{"formula": "Rb3W10O30", "sg": "C2/m", "xc": "ML-r2SCAN+U", "predicted band gap [eV]": 0.00}